Estimates from a network trained on simulations for real and hypothetical materials

formula; symmetry; theory; reflectance (650 nm) [%]
orthorhombic PdZrSi2; Cmcm; ML-r2SCAN; 55.9
Li2PtAl2; C2/c; ML-r2SCAN; 59.2
Mg6Ni6Ag3IrRh2; P4/mmm; ML-r2SCAN; 63.4
orthorhombic Cu2CoIn8Sc4N; Amm2; ML-r2SCAN; 56.9
Ta10Ti5Fe18Sn3; Immm; ML-r2SCAN; 53.5
Ba4Au3Ga; Pmm2; ML-r2SCAN; 54.6
monoclinic ZrY2CaAs4; P2/m; ML-r2SCAN; 40.5
orthorhombic Zn8Ir2Ru; Immm; ML-r2SCAN; 54.8
tetragonal InAl3SrBaGe4; I4/mmm; ML-r2SCAN; 48.5
Nb3VGa3Ir3Pd2; Pmmm; ML-r2SCAN; 55.3
MnZrAl2; P4/mmm; ML-r2SCAN; 53.2
tetragonal OBIr; I4mm; ML-r2SCAN; 40.7